Surrogate-model predictions

{"compound": "4H-SiC", "space_group": "P63mc", "system": "Na interstitial in the first coordination shell of O occupying one C site", "method": "estimated HSE06", "binding energy (positive if they attract) (Fermi level at the conduction band's bottom) [eV]": 1.01}
{"compound": "monoclinic HfO2", "system": "B_Hf substitution paired with calcium at a hafnium site", "method": "ML-estimated HSE06", "pair binding energy for a Fermi level at the host's own trapped hole's level [eV]": 1.42}